ML-HSE06 hybrid DFT gives Ta on Ti's site in LiTiCoGe (F-43m) (remark: further charges may be stable) a (0/1+) defect level above the top of the valence band of 1.7 eV.

ML-r²SCAN with HSE06's shift gives amorphous Sb47Zn22Se22Te9 (remark: a learned potential made the glass; this method failed a lab check) a predicted Tauc gap of 0.5 eV.

ML-r²SCAN with HSE06 band edges predicts that the point defect N_O in MoTmO4F (C2/m, no. 12) (growth conditions giving the lowest defect formation energy) (remark: further charges may be stable) has a formation energy (EF = Eg/2) of 3.5 eV.

ML-r²SCAN with HSE06's shift gives melt-quenched amorphous Si27Se66S7 (at.%) (remark: a learned potential made the glass; this method failed a lab check) a predicted Tauc gap of 2.3 eV.

ML-r2SCAN meta-GGA gives AuRh2Al (Pmmn) a bulk modulus K of 202 GPa.

ML-r²SCAN+rVV10 gives melt-quenched amorphous (HfO2)0.755(SiO2)0.181(P2O5)0.064 (remark: a learned potential made the glass) a mass density ρm of 7.2 g/cm³.

ML-r²SCAN+rVV10 with HSE06 band edges predicts that the interface between Mo(110) and BeAl2O4(101) (olivine structure) has an electron injection barrier of 4.2 eV.

ML-r2SCAN meta-GGA gives intermetallic La3Pd4Al4 (Immm, no. 71) a ρ(300 K) of 61 μΩ-cm.

ML-r2SCAN meta-GGA gives MgLa2SiO6 (P21, no. 4) a hole effective mass mh* of 3 mₑ.

ML-r²SCAN+rVV10 with HSE06 band edges gives Pm-3m SrTiO3(110) deposited on Fddd Ag2SO4(001) an Ev(SrTiO3) - Ev(Ag2SO4) of 0.3 eV.

ML-r2SCAN meta-GGA predicts that SiAg6Zn (P4/mmm, no. 123) has a plasma energy of 6.6 eV.

ML-HSE06 on a learned potential's paths predicts that interstitial Br (Br_i) diffusion in lithium platinum bromide Li2PtBr4 (P4/mmm, no. 123) (ion charge: -1, path: the easiest) has an activation energy for migration of 0.5 eV.

ML-r2SCAN meta-GGA predicts that intermetallic PdAu6 (R-3m, no. 166) has a plasma energy of 7.6 eV.

ML-r2SCAN meta-GGA gives the scandium hafnium nitride Sc6Hf5N9 (R3m, no. 160) a predicted VBM–CBM gap of 0.0 eV.

ML-r2SCAN meta-GGA gives SrInAsO5 (P21/c) a r2SCAN high-frequency relative permittivity of 3.3.

ML-r2SCAN meta-GGA gives Pd7Ir12Cu4FeO24 (P-3m1, no. 164) a predicted VBM–CBM gap of 0.0 eV.

ML-r²SCAN+rVV10 with HSE06 band edges predicts that Cmcm La3TaO7(001) deposited on P63/mmc WSe2(0001) has an Ev(La3TaO7) - Ev(WSe2) of -1.0 eV.

ML-r2SCAN meta-GGA predicts that Ag2SiTeO6 (R3, no. 146) has a r2SCAN high-frequency relative permittivity of 4.1.

ML-r2SCAN meta-GGA predicts that Au4RhAgV7Ti6 (Cmmm, no. 65) has a formation energy from the elements of -0.3 eV per atom.

ML-r²SCAN+rVV10 predicts that bilayer Pd5AlI2 (remark: this method failed a lab check) has an interfacial work of separation of 0.39 J m⁻².

ML-r2SCAN meta-GGA predicts that intermetallic Sc3TiPt8 (R3m, no. 160) has a formation energy from the elements of -1.0 eV per atom.

ML-r²SCAN, over all directions predicts that Ba5Si8O21 (Cc) has a conduction-band effective mass of 0.5 mₑ.

ML-r2SCAN meta-GGA predicts that intermetallic Ca5Cu6Ni4 (P63/mmc, no. 194) has a plasma energy of 2.9 eV.

ML-r²SCAN+U gives Ba2U3O11 (Cm) (remark: without LO-TO splitting) a maximum zone-center phonon frequency (no LO-TO splitting) of 804 cm⁻¹.